{"compound": "Ca₆ZnSe₂", "space_group": "P2₁/c", "method": "ML-r2SCAN", "formation energy from the elements [eV atom⁻¹]": -0.96}
{"compound": "Ti₃MoIr₂(021) surface", "space_group": "Cmmm", "method": "an ML model of the study of adsorption in HSE06+D4 (starting from r²SCAN's structures)", "E_ads(H) from HSE06+D4 [eV]": -1.19}
{"compound": "Sc₂PSb(001) surface", "space_group": "Pm", "method": "ML-r²SCAN+rVV10", "WF [eV]": 4.81}
{"compound": "ScGaO3", "space_group": "Pnma", "system": "at 300 K", "method": "ML-r2SCAN", "isotopically pure κ_ph [W/m·K]": 5.3}
{"compound": "BaSe₂S(100) surface", "space_group": "Cmm2", "system": "from the bulk band edges", "method": "ML-HSE06", "ionization potential [eV]": 5.58}
{"compound": "Cs3KLi2Bi2", "space_group": "P3m1", "method": "ML-HSE06", "predicted E_gap [eV]": 0.72}
{"compound": "interface between CoNi and amorphous HfO₂, interfacial oxygen 7 nm⁻²", "method": "ML-r2SCAN", "remark": "a learned potential made the glass; this method failed a lab check", "Φ_m,eff [eV]": 5.49}
{"compound": "Na4DyTcSnO9", "space_group": "P21/c", "method": "ML-r²SCAN+U", "remark": "without LO-TO splitting", "highest optical phonon frequency at Γ [1/cm]": 778}
{"compound": "Ca₄P₂O(001) covered by Dy(101̄0)", "method": "ML-r²SCAN+rVV10 with HSE06 band edges", "remark": "this method failed a lab check; 4f levels left out", "n-type Schottky barrier height [eV]": 0.07}
{"compound": "Cmc21 Ag2GeS3(100) on F-43m ZnSe(110)", "method": "ML-r²SCAN+rVV10 with HSE06 band edges", "VBO (film − the substrate) [eV]": -0.22}
{"compound": "Sn(101) contact to ML GaS", "method": "ML-r²SCAN+rVV10", "unrelaxed interfacial cleavage energy [J/m²]": 0.27}
{"compound": "Bi₂Mn₂O₇", "space_group": "Fd3̄m", "method": "ML-r²SCAN+U", "m_h* [mₑ]": 2.25}
{"compound": "TiS₂", "space_group": "P2₁/m", "system": "at 300 K", "method": "ML-r2SCAN", "isotopically pure κ_ph [W/m·K]": 7.8}
{"compound": "YMnO₂(BO₃)", "space_group": "P1̄", "method": "ML-r²SCAN+U and HSE06", "static dielectric constant": 14.1}
{"compound": "ZnGa₂SiAs₄", "space_group": "I4̄2m", "system": "Al replacing Zn", "method": "ML-HSE06", "remark": "further charges may be stable", "(+/0) defect level above the top of the valence band [eV]": 1.70}
{"compound": "MgCdS2", "space_group": "I-42d", "system": "S vacancy, in the growth that favours it most", "method": "ML-r²SCAN+rVV10 with HSE06 band edges", "remark": "further charges may be stable", "energy of defect formation with the Fermi level at the gap centre [eV]": 1.85}